Surrogate-model predictions

{"formula": "monoclinic HfO2", "case": "complex of P on the O sublattice and the V_O defect at nearest-neighbour separation", "xc": "estimated HSE06", "binding energy for E_F pinned at mid-gap [eV]": 1.71}
{"formula": "3C-SiC", "sg": "F-43m", "case": "germanium replacing a silicon atom paired with zinc substituting for carbon", "xc": "ML-estimated HSE06", "pair binding energy for a Fermi level at the conduction band's bottom [eV]": -0.09}